Q: What does ML-r2SCAN give for a dilute Pd solute in Nb in Im-3m?
A: The E_sol relative to the pure solute element is -0.89 eV.

Q: What does ML-r2SCAN give for a-Co₆₅Ti₂₂Ta₁₃ (remark: a learned potential made the glass)?
A: The material density is 9.41 g/cm3.

Task: estimate the ML-r2SCAN+rVV10 result for amorphous Si61La35Ti4 oxide (remark: a learned potential made the glass).
Answer: material density 4.03 g/cm3

Q: What does ML-r2SCAN+rVV10 give for the (010) Al₇CoO₄₈W₈Y₈ surface in P1, #1?
A: The surface formation energy is 1.54 J/m2.